# Values estimated by a neural network for materials that may not exist (not first-principles results)

Zn2BiO3 (No. 2) was studied in ML-r2SCAN+U, where its volume equals 14.7 Å³ per atom.
Within ML-r2SCAN shifted to the HSE06 gap + SOC, C2H4F2O6Cs2S2 (No. 15) is found to have an onset of direct absorption at 10 per μm of 8.80 eV.
Within ML-r²SCAN, YPdGeGa (No. 216) is found to have a longitudinal sound speed of 4.27 km/s.
Within ML-r²SCAN, MnCo2Si2 (No. 164) is found to have a reflectance (633 nm) of 49.1 %.